Note: every value here is a machine-learned estimate of the named method's result; none was calculated or measured. Some random noise has been added.

In this work, the incremental binding energy (separate cluster and interstitial minus the combined complex, all neutral) for a single C interstitial held at the Al3V complex in germanium at the surrogate HSE06 level is 5.60 eV.
Note on an interstitial Li atom directly beside substitutional Sr on the Si site in SiGe (F-43m): neutral-state binding energy with surrogate HSE06 is 1.9 eV.
Within surrogate HSE06, the pair binding energy for the nearest-neighbour configuration of Br at a site normally held by Si and a substitutional Sb atom in Si (remark: all defects neutral) comes to 1.06 eV.
What does surrogate HSE06 give for the binding energy (cost of moving the two defects far apart, all species neutral) of the first-neighbour pair formed by Ni at an interstitial site and Pt on a host lattice site in Ge? about 1.4 eV.
Within surrogate HSE06, the neutral-state binding energy for an extra Ti atom between lattice sites next to one In atom in place of a host Ge atom in Ge (Fd-3m) comes to 1.7 eV.
Going by surrogate HSE06, the binding energy (neutral pair relative to its separate neutral parts, positive if bound) for SiGe with a single Al atom replacing Ge sitting right next to one Hf atom in an interstitial position should be 1.6 eV.
If surrogate HSE06 is used for a complex of the Au-on-Ge substitution and an interstitial Mn atom at nearest-neighbour separation in SiGe (F-43m), the resulting pair stabilization energy (energy saved by combining two neutral defects into a neutral complex) is 1.86 eV.
For a single SeSi2V defect in germanium, surrogate HSE06 gives the total neutral-cluster binding energy as 2.51 eV.
The interstitial detachment energy (cost of moving the added interstitial far from the cluster, all species neutral) obtained with surrogate HSE06 for an interstitial Al atom added to the In2V cluster in silicon is 3.3 eV.
Density functional theory with surrogate HSE06 puts the pair binding strength (energy by which the neutral pair lies below its separate neutral constituents) for a single Mn atom replacing Ge directly beside N substituting for Ge in SiGe at 1.6 eV.
With surrogate HSE06, the pair stabilization energy (energy saved by combining two neutral defects into a neutral complex) for one Nb atom in place of a host Si atom with interstitial B as its nearest neighbour in SiGe, ordered as zinc blende (the real alloy is random) is 1.9 eV.
According to surrogate HSE06, the neutral-pair binding energy for the nearest-neighbour configuration of an extra Fe atom between lattice sites and an extra vanadium atom between lattice sites in Ge (Fd-3m) equals 2.3 eV.
With surrogate HSE06, the binding energy (drop in energy from two distant neutral defects to one neutral pair) for the nearest-neighbour configuration of the Zr interstitial and Ga on the Si sublattice in silicon is about 2.1 eV.
